Machine-learning estimates, not calculations

Pm$\bar{3}$m ScPt(110)/I4/mcm Zr$_2$Si(211) interface
functional: surrogate r2SCAN+rVV10
work of separation: 2.94 J/m²

P6/mmm CoSn(0001)/Pmmn Cu$_3$Ge(100) interface
functional: surrogate r2SCAN+rVV10
work of separation: 3.48 J/m²

Fm-3m Cu(100) on R-3m Bi(0001)
functional: surrogate r2SCAN+rVV10
work of separation: 1.21 J/m²

Cu3Au(111) on BaF2(110) (fluorite structure)
functional: surrogate r2SCAN+rVV10
remark: this method failed a lab check: a work of adhesion's change between two substrates
work of separation: 0.41 J/m²

P3112 V6C5(0001) on F-43m CdSe(110)
functional: surrogate r2SCAN+rVV10
remark: this method failed a lab check: work of separation
work of separation: 1.48 J/m²

Pm-3m Ni3Si(110) on P42/mnm SnO2(101)
functional: surrogate r2SCAN+rVV10
remark: this method failed a lab check: work of separation
work of separation: 2.45 J/m²

P63/mcm Hf5Ge3(10-10) on P31c Si3N4(10-10)
functional: surrogate r2SCAN+rVV10
remark: this method failed a lab check: work of separation
work of separation: 3.85 J/m²

P4$_2$/mnm IrO$_2$(100)/Pna2$_1$ BeSiN$_2$(010) interface
functional: surrogate r2SCAN+rVV10
remark: this method failed a lab check: work of separation
work of separation: 2.05 J/m²

P6$_3$/mmc NiSb(0001)/P4/mmm MnPt(001) interface
functional: surrogate r2SCAN+rVV10
work of separation: 3.58 J/m²

Pnma TlF3(101) on I4/mcm Ba3SiO5(001)
functional: surrogate r2SCAN+rVV10
work of separation: 1.83 J/m²

Pm$\bar{3}$m YbIn(110)/Pnma HfSi(110) interface
functional: surrogate r2SCAN+rVV10
work of separation: 2.1 J/m²

Pm$\bar{3}$m TiRu(110)/Ia$\bar{3}$ Dy$_2$O$_3$(110) interface
functional: surrogate r2SCAN+rVV10
remark: this method failed a lab check: work of separation
work of separation: 2.1 J/m²

I4$_1$/a SrAu$_2$O$_4$(100)/R$\bar{3}$m CuInO$_2$(01$\bar{1}$2) interface
functional: surrogate r2SCAN+rVV10
work of separation: 1.68 J/m²

Fdd2 Y$_3$Ge$_5$(010)/F$\bar{4}$3m BAs(111)A interface
functional: surrogate r2SCAN+rVV10
remark: this method failed a lab check: work of separation
work of separation: 1.67 J/m²

Ibam V$_6$Si$_5$(110)/P2$_1$/c MoO$_2$(100) interface
functional: surrogate r2SCAN+rVV10
work of separation: 2.09 J/m²

I4$_1$/amd Mo$_2$N(001)/C2/c Li$_3$TaO$_4$(001) interface
functional: surrogate r2SCAN+rVV10
remark: this method failed a lab check: work of separation
work of separation: 2.74 J/m²

R$\bar{3}$m ScAlCO(01$\bar{1}$2)/I4$_1$/amd YVO$_4$(110) interface
functional: surrogate r2SCAN+rVV10
work of separation: 0.93 J/m²

P6$_3$/mmc Ti$_3$Al(10$\bar{1}$0)/I4$_1$/amd LuPO$_4$(100) interface
functional: surrogate r2SCAN+rVV10
remark: this method failed a lab check: work of separation
work of separation: 1.29 J/m²

Cmcm ZrSi2(010) on Fd-3m ZnCr2O4(100)
functional: surrogate r2SCAN+rVV10
remark: this method failed a lab check: work of separation
work of separation: 2.96 J/m²

Pd(111) on Sn-ended Ti2SnC(0001) (211 MAX structure)
functional: surrogate r2SCAN+rVV10
remark: this method has passed no lab check, and failed one on pairs that react
work of separation: 3.66 J/m²

I4$_1$/amd ThCl$_4$(001)/Pm$\bar{3}$m RbGeI$_3$(110) interface
functional: surrogate r2SCAN+rVV10
work of separation: 0.2 J/m²

I4/mmm TiAl$_3$(001)/I4$_1$md NbP(001) interface
functional: surrogate r2SCAN+rVV10
work of separation: 4.1 J/m²

Fd$\bar{3}$m Ti$_2$C(110)/Fm$\bar{3}$m BaF$_2$(110) interface
functional: surrogate r2SCAN+rVV10
remark: this method failed a lab check: work of separation
work of separation: 1.39 J/m²

C2/m TaTe$_2$(20$\bar{1}$)/R$\bar{3}$m Bi$_2$Se$_3$(0001) interface
functional: surrogate r2SCAN+rVV10
remark: this method failed a lab check: work of separation
work of separation: 0.27 J/m²

P63/mmc Ti2GaN(0001) on Pbca HfO2(010)
functional: surrogate r2SCAN+rVV10
remark: this method failed a lab check: work of separation
work of separation: 3.31 J/m²

Cc Cu$_2$GeSe$_3$(010)/F$\bar{4}$3m TmNiSb(110) interface
functional: surrogate r2SCAN+rVV10
work of separation: 1.64 J/m²

P$\bar{4}$3m Cu$_3$NbSe$_4$(110)/P6$_3$/mmc MoS$_2$(0001) interface
functional: surrogate r2SCAN+rVV10
work of separation: 0.38 J/m²

Im$\bar{3}$m W(110)/Fd$\bar{3}$m YIr$_2$(111) interface
functional: surrogate r2SCAN+rVV10
work of separation: 4.39 J/m²

P6$_3$/mcm Hf$_5$Ge$_3$(10$\bar{1}$0)/Pnma YScO$_3$(001) interface
functional: surrogate r2SCAN+rVV10
remark: this method failed a lab check: work of separation
work of separation: 2.79 J/m²

Fm$\bar{3}$m LaMg$_3$(111)/Pnnm RuSb$_2$(110) interface
functional: surrogate r2SCAN+rVV10
remark: this method failed a lab check: work of separation
work of separation: 2.57 J/m²

P6$_3$/mmc Ti(0001)/P4/mmm MnPd(001) interface
functional: surrogate r2SCAN+rVV10
work of separation: 4.4 J/m²

Fm$\bar{3}$m HfO$_2$(110)/Fdd2 Ag$_2$O$_3$(010) interface
functional: surrogate r2SCAN+rVV10
work of separation: 2.49 J/m²